# Estimates from a network trained on simulations for known or invented materials (not first-principles results)

Calculations on the Al0.875Ga0.125Sb/In0.1875Al0.5Ga0.3125As0.375P0.625 interface, strained to In0.25Al0.75Sb (001) with ML-HSE06 + SOC yield an estimated bandgap of the second layer of 0.44 eV. With ML-HSE06 + SOC, we obtain for the GaSb/In0.375Al0.625As0.5Sb0.5 interface, strained to AlAs0.25Sb0.75 (001) an estimated bandgap of the second layer of 1.3 eV. With ML-HSE06 + SOC, we obtain for the Zn0.8125Mg0.1875Se/ZnS0.6875Se0.25Te0.0625 interface, strained to Ge (110) an estimated bandgap of the second layer of 2.2 eV. Calculations on In0.75Ga0.25As/GaSb on In0.1875Ga0.8125Sb(110) with ML-HSE06 + SOC yield an estimated bandgap of the second layer of 0.44 eV. Calculations on the AlP0.1875Sb0.8125/In0.25Al0.75Sb interface, strained to GaSb (110) with ML-HSE06 + SOC yield an estimated bandgap of the second layer of 1.2 eV. Calculations on the AlP/In0.4375Ga0.5625As0.8125P0.1875 interface, strained to GaAs (001) with ML-HSE06 + SOC yield an estimated bandgap of the second layer of 1.0 eV. Calculations on the In0.1875Al0.8125As0.3125P0.5Sb0.1875/In0.375Ga0.625As0.25P0.75 interface, strained to InP (110) with ML-HSE06 + SOC yield an estimated bandgap of the second layer of 0.9 eV. Calculations on the Zn0.5Cd0.5S/Ge interface, strained to AlAs (001) with ML-HSE06 + SOC yield an estimated bandgap of the second layer of 0.7 eV. Calculations on Al0.1875Ga0.8125As0.25Sb0.75/Si0.21875Ge0.6875Sn0.09375 on Si0.625Ge0.375(110) with ML-HSE06 + SOC yield an estimated bandgap of the second layer of 0.40 eV. With ML-HSE06 + SOC, we obtain for the Si0.25Ge0.625Sn0.125/MgS interface, strained to Ge (110) an estimated bandgap of the second layer of 4.4 eV. Calculations on the GaAs0.875P0.125/AlP interface, strained to In0.4375Al0.5625P (001) with ML-HSE06 + SOC yield an estimated bandgap of the second layer of 1.9 eV. Calculations on the Si0.1875Ge0.8125/ZnSe0.9375Te0.0625 interface, strained to Si0.3125Ge0.6875 (001) with ML-HSE06 + SOC yield an estimated bandgap of the second layer of 2.1 eV. With ML-HSE06 + SOC, we obtain for the Si0.96875Ge0.03125/In0.1875Al0.8125As0.75Sb0.25 interface, strained to In0.25Al0.75As (001) an estimated bandgap of the second layer of 1.5 eV. Calculations on In0.125Al0.8125Ga0.0625As0.0625P0.9375/In0.125Al0.125Ga0.75P on GaAs(001) with ML-HSE06 + SOC yield an estimated bandgap of the second layer of 1.8 eV. With ML-HSE06 + SOC, we obtain for the Al0.4375Ga0.5625As/Hg0.4375Cd0.125Mg0.4375Se interface, strained to InP (001) an estimated bandgap of the second layer of 1.3 eV. Calculations on the Si0.125Ge0.875/Ge interface, strained to GaAs (001) with ML-HSE06 + SOC yield an estimated bandgap of the second layer of 0.7 eV. Calculations on the In0.5Ga0.5P/Al0.5625Ga0.4375As0.75P0.25 interface, strained to GaAs (001) with ML-HSE06 + SOC yield an estimated bandgap of the second layer of 1.9 eV. Calculations on the Al0.5625Ga0.4375As/In0.125Ga0.875As0.1875P0.8125 interface, strained to InAs0.0625P0.9375 (110) with ML-HSE06 + SOC yield an estimated bandgap of the second layer of 0.8 eV. Calculations on the Al0.6875Ga0.3125Sb/InAs0.125P0.875 interface, strained to GaSb (110) with ML-HSE06 + SOC yield an estimated bandgap of the second layer of 0.7 eV. With ML-HSE06 + SOC, we obtain for ZnSe/In0.6875Ga0.3125P on GaP(001) an estimated bandgap of the second layer of 1.6 eV. Calculations on Si0.0625Ge0.9375/In0.625Al0.25Ga0.125P on In0.5Ga0.5As(001) with ML-HSE06 + SOC yield an estimated bandgap of the second layer of 1.7 eV. With ML-HSE06 + SOC, we obtain for MgS0.4375Te0.5625/Al0.25Ga0.75Sb on AlAs0.1875Sb0.8125(110) an estimated bandgap of the second layer of 0.9 eV. With ML-HSE06 + SOC, we obtain for the In0.625Al0.375As0.875P0.125/In0.5625Al0.4375As interface, strained to In0.25Al0.75P (110) an estimated bandgap of the second layer of 1.1 eV. With ML-HSE06 + SOC, we obtain for the In0.125Al0.75Ga0.125N/In0.375Ga0.625N interface, strained to In0.125Ga0.875N (0001) an estimated bandgap of the second layer of 1.8 eV.